A fitted model's guesses for real and hypothetical materials (not first-principles results)

With ML-DFT-r2SCAN, we obtain for triclinic PbTi7O16 (lead titanium oxide) (space group P1, no. 1) an orientation-averaged linear expansion coefficient α(300 K) of 7.4 ppm/K.
Calculations on Ta2V2FeSi (space group Cmcm) with ML-DFT-r2SCAN yield an orientation-averaged linear expansion coefficient α(300 K) of 6.3 ppm/K.